CsSmP4O12 in C2/c, for T = 300 K by ML-r2SCAN => κL (isotopically pure) 1.3 W m⁻¹ K⁻¹
Hf2Tb2O7/4H-SiC by ML-r2SCAN with hybrid band edges (remark: a learned potential made the glass; this method failed a lab check; 4f levels left out) => conduction-band offset ΔEc (barrier for electrons) 0.4 eV
ordered In0.5Al1.5O3 in P21/c, zinc interstitial (Zn_{i}) by an ML model of the study of a defect (r2SCAN, against HSE06's band edges) (remark: further charges may be stable) => formation energy of the defect with the Fermi level at mid-gap, under growth conditions that favour it 2.1 eV
BaAl2Se4 in Cccm, at 300 K by ML-r2SCAN+rVV10 => κL (isotopically pure) 3.0 W m⁻¹ K⁻¹
Mg4ZrNbAlO10 in C2, Br on O's site, in the growth that favours it most by ML-r2SCAN with HSE06 band edges (remark: further charges may be stable) => formation energy with the Fermi level at midgap 0.8 eV
BaBeGe2N4 in P1 by ML-r2SCAN => modulus of rigidity (G) 79 GPa
Ba3BiI3 in Pm-3m by ML-HSEsol => estimated band gap Eg 1.3 eV
Sc0.5Sr0.5O0.91N0.23/4H-SiC by ML-r2SCAN with hybrid band edges (remark: a learned potential made the glass; this method failed a lab check) => conduction-band offset ΔEc (barrier for electrons) 0.0 eV
TiN(100) [Fm-3m]/CaZn2P2(10-11) [P-3m1] interface by ML-r2SCAN+rVV10 with HSE06 band edges (remark: this method failed a lab check) => Ec − EF at the interface 0.6 eV
EuClF2 in Cmcm by ML-r2SCAN => modulus of rigidity (G) 31 GPa
Sc5Ni3 on Si(111), with segregated As by ML-r2SCAN => specific interfacial energy -1.0 J m⁻²
NKN in Amm2 by ML-r2SCAN => electron effective mass 0.6 mₑ
CuTe(001) [Pmmn]/Ba3As2O8(0001) [R-3m] interface by ML-r2SCAN+rVV10 with HSE06 band edges (remark: this method failed a lab check) => Ec − EF at the interface 4.8 eV
LaAu3 in Cmcm by ML-r2SCAN => estimated band gap Eg 0.0 eV
Mo3Mn3C4 in Amm2, (102) surface by ML-r2SCAN => surface energy 2.3 J m⁻²
PbTiO3/AgTaO3 on PbHf0.75Ti0.25O3(001) by an ML model of a dielectric-dependent hybrid + spin-orbit coupling (remark: this method failed a lab check) => valence band offset (PbTiO3 relative to AgTaO3) 0.5 eV